Estimated by a model fitted to DFT

compound & space group & system & method & remark & result \\
\hline
w-AlN & - & vacancy of Al next to interstitial Li & ML-estimated HSE06 & shallow levels aren't counted & depth of the -1/-2 level below the CBM 3.44 eV \\
SiC & - & +1 state of Ru_Si + V_Si complex, 4H & ML-predicted r2SCAN & - & migration enthalpy 5.07 eV \\
monoclinic HfO2 & - & first-neighbour pair formed by the Na_i defect and Nb at a site normally held by Hf & surrogate HSE06 & - & binding energy, neutral complex from neutral partners 1.52 eV \\
bromellite (BeO) & - & La on Be's site next to Ta on Be's site & ML-HSE06 & shallow levels aren't counted & +2/+1 thermodynamic level (from VBM) 6.4 eV \\
diamond-cubic germanium & Fd-3m, cubic & interstitial oxygen neighboring interstitial vanadium & surrogate HSE & - & E_bind (energy cost of separating the pair) for neutral defects 0.59 eV \\
hexagonal La2O3 & - & vacant La site and an interstitial Fe atom side by side & ML-HSE06 & - & binding energy with the Fermi level at the conduction band's bottom 0.51 eV \\
θ-Al2O3 & - & first-neighbour pair formed by Re occupying one Al site and Na at an interstitial site & estimated HSE06 & shallow levels aren't counted & transition level above valence band (+1/0) 4.73 eV \\
Si3N4 & P63/m & Cr migration by the interstitial mechanism, β-phase, charge +3 & surrogate r2SCAN & - & kinetic barrier to long-range diffusion 0.48 eV \\